Surrogate-model predictions

Calculations on S_int with charge +2 in β-Si3N4 with ML-predicted HSE06 yield a migration barrier of 0.67 eV.
Calculations on Sn atom at an interstitial site [0] in garnet Y3Al5O12 with estimated HSE06 yield a migration enthalpy of 0.63 eV.
Calculations on the interstitial Ga atom [-1] in ZrSiO4 (I41/amd) (zircon-type) with ML-estimated r2SCAN yield a rate-limiting migration barrier of 0.44 eV.
With surrogate r2SCAN, we obtain for diffusing W interstitials in charge state +1 in zinc-blende GaAs a long-range migration barrier of 1.14 eV.
With ML-estimated r2SCAN, we obtain for migration of interstitial La in GaSb (F-43m) (zinc-blende, charge +3) a migration barrier of 1.29 eV.
Calculations on Ni migration by the interstitial mechanism in GaN (P63mc) (wurtzite, charge +3) with ML-r2SCAN yield a migration barrier of 1.48 eV.
With ML-r2SCAN, we obtain for O-site As with an adjacent O vacancy in charge state -1 in La2O3 (P-3m1) (hexagonal) a migration barrier of 2.86 eV.
With estimated HSE06, we obtain for the I_Si–V_Si complex carrying total charge -2 in 4H-SiC a rate-limiting migration barrier of 4.17 eV.
With ML-predicted r2SCAN, we obtain for vacancy-assisted C on Te sites (with V_Te) carrying total charge -2 in zinc-blende CdTe an energy barrier for diffusion (excluding formation) of 1.77 eV.
Calculations on H_C + V_C complex carrying total charge -1 in C (diamond-cubic) with estimated r2SCAN yield a migration barrier of 3.6 eV.
Calculations on substitutional S on the O sublattice diffusing with a O vacancy carrying total charge -2 in HfO2 (polar orthorhombic) with ML-predicted r2SCAN yield an energy barrier for diffusion (excluding formation) of 3.23 eV.
With ML-r2SCAN, we obtain for Zn-site Zr with an adjacent Zn vacancy, q = 0 in ZnS (F-43m) (zinc-blende) a migration barrier of 1.56 eV.